Q: What does ML-r²SCAN with HSE06's shift give for amorphous Hf53Si20Zr17Al10 oxide (remark: a learned potential made the glass; this method failed a lab check)?
A: The estimated Tauc optical gap is 5.52 eV.